Estimated by a model fitted to DFT

| formula | symmetry | system | theory | result |
|---|---|---|---|---|
| C | Fd-3m | Ga on C's site next to interstitial H | surrogate HSE06 | pairing energy for neutral pair from neutral constituents (positive if bound) 3.13 eV |
| wurtzite AlN | P63mc | Lu on Al's site next to interstitial Cl | ML-estimated HSE06 | pairing energy for neutral pair from neutral constituents (positive if bound) 0.56 eV |
| HfZrO4 | Pc | Al on Hf's site next to Sc on Zr's site, an ordered alloy | estimated HSE06 | pairing energy for Al_Hf (q = 0) + Sc_Zr (q = 0) ⇌ (Al_Hf-Sc_Zr) (q = 0) (positive if bound) 1.12 eV |
| zinc-blende InP | F-43m | Be on In's site next to F on P's site | ML-predicted HSE06 | pairing energy for Be_In (q = -1) + F_P (q = +2) ⇌ (Be_In-F_P) (q = +1) (positive if bound) 1.13 eV |
| zincblende SiGe | - | pair made of a H interstitial and a Co-on-Si substitution, alloy with ordered site occupancy | ML-HSE06 | pairing energy for Co_Si (q = -1) + H_i (q = +1) ⇌ (Co_Si-H_i) (q = 0) (positive if bound) 1.02 eV |
| beta-silicon nitride | - | pair made of a Be-on-Si substitution and an As-on-Si substitution | surrogate HSE06 | pairing energy for As_Si (q = +1) + Be_Si (q = -2) ⇌ (As_Si-Be_Si) (q = -1) (positive if bound) 1.44 eV |
| bromellite (beryllium oxide) | - | pair made of a Mo-on-Be substitution and a Li-on-Be substitution | surrogate HSE06 | pairing energy for Li_Be (q = -1) + Mo_Be (q = +2) ⇌ (Li_Be-Mo_Be) (q = +1) (positive if bound) 1.29 eV |
| 4H-silicon carbide | - | pair made of a Si-site vacancy and an In-on-Si substitution | estimated HSE06 | pairing energy for Fermi energy at the valence band edge (positive if bound) 0.83 eV |